Estimates, from a fitted model

# ML-estimated volume per atom [Å³]; ML-estimated enthalpy of formation [eV/atom]
Np3 Rh1 Si1 Ti1 = 20.1 -0.52
Ba1 Pu1 S3 = 26.2 -2.1
H3 Na9 O26 Si1 U6 = 13.84 -2.7
Cs2 O8 Th1 V2 = 18.82 -2.9
USiTe = 24.3 -0.77
NpO (Fm-3m) = 14.92 -2.8
Er2 O12 U3 = 14.51 -3.5
rhombohedral UBr₀.₁₅OF₃.₈₅ (R3m) = 16.60 -3.3
Ag2 U1 = 20.7 0.06
PuOs₁.₆Ru₀.₄ = 17.69 -0.21
U₅In₂.₉Pb₀.₁ = 25.4 -0.13
Ca1 Ga2 Ge3 Se7 U3 = 24.2 -1.2
Rb2ThV2O8 = 17.31 -2.9
Pa₂.₈₅Ni₀.₁₅P₄ = 20.4 -1.3
monoclinic UH₂C₅N₁.₉₉Br₀.₀₁O₆ (C2/c) = 12.96 -1.1
Al1 Pd1 Th1 = 21.3 -0.8
Bi1 Li1 Se3 U1 = 25.3 -1.2
Ir1 S3 U1 = 18.97 -1.2
Ge6 P8 Sr2 U3 = 21.4 -0.73
orthorhombic Lu5 Pu2 Zn7 (P2₁2₁2₁) = 21.5 -0.38
U5C8Mo3 = 13.21 -0.42
Si1 U1 = 20.2 -0.44
orthorhombic F2 O1 U1 (Pbam) = 13.91 -3.9
ThMnS3 = 21.2 -1.8